# Properties predicted by machine learning for known or invented materials (not calculations)

[ML-r²SCAN with HSE06's shift] amorphous Ni0.15B0.36Se0.49 (remark: a learned potential made the glass; this method failed a lab check): predicted Tauc gap = 2.04 eV
[ML-r²SCAN with HSE06's shift] amorphous SiBOxNy (Si:B = 93:7, O:N = 70:30) (remark: a learned potential made the glass; this method failed a lab check): predicted Tauc gap = 5.46 eV